Estimated by a model fitted to DFT

{"compound": "body-centered cubic Li(111) covered by tetragonal Ta2B(001)", "method": "ML-r2SCAN+rVV10", "work of separation (WoS) [J/m^2]": 2.31}
{"compound": "NaF(110) with a Cr(110) overlayer", "method": "ML-r2SCAN+rVV10", "remark": "this method failed a lab check: a work of adhesion's change between two substrates", "interfacial cleavage energy [J/m^2]": 0.83}
{"compound": "F-43m YNiBi(100) on F-43m Li2AgSb(100)", "method": "ML-r2SCAN+rVV10", "work of separation (WoS) [J/m^2]": 1.74}
{"compound": "tetragonal AcOBr(001) covered by hexagonal MoP(0001)", "method": "ML-r2SCAN+rVV10", "remark": "this method failed a lab check: work of separation", "work of separation (WoS) [J/m^2]": 0.77}
{"compound": "orthorhombic BaMgF4(010) covered by hexagonal Hf3Al3C5(0001)", "method": "ML-r2SCAN+rVV10", "remark": "this method failed a lab check: work of separation", "work of separation (WoS) [J/m^2]": 1.04}
{"compound": "I4/mcm Ni2B(101) on Fm-3m TiN(100)", "method": "ML-r2SCAN+rVV10", "work of separation (WoS) [J/m^2]": 2.33}
{"compound": "orthorhombic Ca2Si(100) covered by cubic KBr(100)", "method": "ML-r2SCAN+rVV10", "work of separation (WoS) [J/m^2]": 0.57}
{"compound": "I4/mcm Mo2B(101) on Pm-3m TbHg(100)", "method": "ML-r2SCAN+rVV10", "work of separation (WoS) [J/m^2]": 3.71}
{"compound": "tetragonal TaO2(100) covered by hexagonal Sr(0001)", "method": "ML-r2SCAN+rVV10", "work of separation (WoS) [J/m^2]": 1.45}
{"compound": "hexagonal C(0001) covered by trigonal PtSe2(0001)", "method": "ML-r2SCAN+rVV10", "work of separation (WoS) [J/m^2]": 0.33}
{"compound": "cubic CdTe(111)B covered by hexagonal Ta2AlC(0001)", "method": "ML-r2SCAN+rVV10", "remark": "this method failed a lab check: work of separation", "work of separation (WoS) [J/m^2]": 2.63}
{"compound": "MoN(10−10) with a TiAl(101) overlayer", "method": "ML-r2SCAN+rVV10", "remark": "this method has passed no lab check, and failed one on pairs that react", "interfacial cleavage energy [J/m^2]": 3.42}
{"compound": "hexagonal Sc5Ge3(10-10) covered by hexagonal AlB2(10-11)", "method": "ML-r2SCAN+rVV10", "work of separation (WoS) [J/m^2]": 3.32}
{"compound": "cubic TmAu(110) covered by anti-ThCr2Si2-type Gd2BiO2(001)", "method": "ML-r2SCAN+rVV10", "work of separation (WoS) [J/m^2]": 2.18}
{"compound": "Fd-3m YRh2(100) on P63/mmc La(0001)", "method": "ML-r2SCAN+rVV10", "work of separation (WoS) [J/m^2]": 3.37}
{"compound": "rhombohedral NaHoS2(0001) covered by cubic AlAs(111)A", "method": "ML-r2SCAN+rVV10", "work of separation (WoS) [J/m^2]": 0.74}
{"compound": "orthorhombic K2PtS2(011) covered by tetragonal CoPt(001)", "method": "ML-r2SCAN+rVV10", "remark": "this method failed a lab check: work of separation", "work of separation (WoS) [J/m^2]": 1.31}
{"compound": "bcc Cr(110) covered by D03 LaMg3(110)", "method": "ML-r2SCAN+rVV10", "work of separation (WoS) [J/m^2]": 2.7}
{"compound": "tetragonal Hf3Te2(001) covered by cubic YZn(100)", "method": "ML-r2SCAN+rVV10", "work of separation (WoS) [J/m^2]": 1.61}
{"compound": "R-3m Sr2NBr(10-14) on P-4m2 InGaP2(112) [zincblende (110)]", "method": "ML-r2SCAN+rVV10", "work of separation (WoS) [J/m^2]": 0.77}
{"compound": "cubic TiRu(100) covered by cubic YZn(100)", "method": "ML-r2SCAN+rVV10", "work of separation (WoS) [J/m^2]": 4.23}
{"compound": "rhombohedral BaTiF6(11-20) covered by cubic CoAl(110)", "method": "ML-r2SCAN+rVV10", "remark": "this method failed a lab check: work of separation", "work of separation (WoS) [J/m^2]": 0.52}
{"compound": "tetragonal Zr3Te(110) covered by hexagonal Hf3Al3C5(0001)", "method": "ML-r2SCAN+rVV10", "work of separation (WoS) [J/m^2]": 3.99}
{"compound": "cubic GaAs(110) covered by orthorhombic Hf3AlN(001)", "method": "ML-r2SCAN+rVV10", "remark": "this method failed a lab check: work of separation", "work of separation (WoS) [J/m^2]": 2.08}
{"compound": "P63/mmc Ti2AlC(0001) on Fm-3m AgBr(111)", "method": "ML-r2SCAN+rVV10", "remark": "this method failed a lab check: work of separation", "work of separation (WoS) [J/m^2]": 2.74}
{"compound": "cubic AlP(110) covered by hexagonal WC(10-11)", "method": "ML-r2SCAN+rVV10", "remark": "this method failed a lab check: work of separation", "work of separation (WoS) [J/m^2]": 2.4}
{"compound": "Fm-3m Rh(100) on I4/mmm VNi3(001)", "method": "ML-r2SCAN+rVV10", "work of separation (WoS) [J/m^2]": 5.7}
{"compound": "orthorhombic FeAl6(001) covered by hexagonal Ho(0001)", "method": "ML-r2SCAN+rVV10", "work of separation (WoS) [J/m^2]": 3.12}
{"compound": "Cmcm ZrSi(001) on Pm-3m Sc3InN(110)", "method": "ML-r2SCAN+rVV10", "work of separation (WoS) [J/m^2]": 2.09}
{"compound": "Fm-3m Ac(100) on Im-3m Ta(111)", "method": "ML-r2SCAN+rVV10", "work of separation (WoS) [J/m^2]": 2.85}
{"compound": "cubic YH2(110) covered by tetragonal Nb5Ge3(110)", "method": "ML-r2SCAN+rVV10", "work of separation (WoS) [J/m^2]": 2.26}
{"compound": "rutile-type IrO2(101) covered by bct In(101)", "method": "ML-r2SCAN+rVV10", "work of separation (WoS) [J/m^2]": 2.29}